Estimates for ideal, clean interfaces

At the surrogate r2SCAN+rVV10 level, orthorhombic PtGe (011) with a hexagonal NbN (10-10) overlayer shows a work of separation of 1.18 J/m².

According to surrogate r2SCAN+rVV10, orthorhombic Y$_3$Ge$_5$ (010) with a cubic DyH$_2$ (111) overlayer has a work of separation of 1.46 J/m².

According to surrogate r2SCAN+rVV10, C2 Ni5Ge3(100) on Pm-3m RbCaF3(110) (remark: this method failed a lab check: work of separation) has a work of separation of 0.7 J/m².

At the surrogate r2SCAN+rVV10 level, a Zr (0001)/PtSi (210) stack (remark: this method has passed no lab check, and failed one on pairs that react) shows a work of separation of 3.73 J/m².

At the surrogate r2SCAN+rVV10 level, hexagonal NiAs (10-10) with an orthorhombic V$_6$Si$_5$ (010) overlayer shows a work of separation of 2.74 J/m².

At the surrogate r2SCAN+rVV10 level, trigonal Ti$_3$O (10-11) with a monoclinic Ni$_3$Sn$_4$ (100) overlayer shows a work of separation of 3.82 J/m².

According to surrogate r2SCAN+rVV10, 1T'-MoTe$_2$ (001) with a tetragonal W$_5$Si$_3$ (101) overlayer has a work of separation of 1.38 J/m².

At the surrogate r2SCAN+rVV10 level, hexagonal YCu$_5$ (10-10) with an orthorhombic Y$_4$C$_5$ (110) overlayer shows a work of separation of 2.09 J/m².

According to surrogate r2SCAN+rVV10, Fddd TiGe2(111) on I41/amd YSi2(101) has a work of separation of 2.09 J/m².

At the surrogate r2SCAN+rVV10 level, B2 HoMg (100) with a cubic RuAl (111) overlayer shows a work of separation of 4.1 J/m².

At the surrogate r2SCAN+rVV10 level, Fm-3m Al(111) on R-3c GaF3(10-14) (remark: this method failed a lab check: work of separation) shows a work of separation of 1.09 J/m².

According to surrogate r2SCAN+rVV10, hexagonal YCu$_5$ (0001) with an orthorhombic Cu$_2$SnTe$_3$ (010) overlayer has a work of separation of 1.7 J/m².

According to surrogate r2SCAN+rVV10, hexagonal Ni$_3$N (0001) with a TaN (10-11) [P-6m2] overlayer has a work of separation of 5.15 J/m².

According to surrogate r2SCAN+rVV10, cubic LaMg (110) with a cubic YPt$_3$ (100) overlayer has a work of separation of 4.07 J/m².

According to surrogate r2SCAN+rVV10, orthorhombic Nb$_3$B$_4$ (001) with a cubic V$_3$Sb (100) overlayer has a work of separation of 4.33 J/m².

At the surrogate r2SCAN+rVV10 level, cubic BP (110) with an AlB2-type ThNi$_2$ (10-11) overlayer (remark: this method failed a lab check: work of separation) shows a work of separation of 2.75 J/m².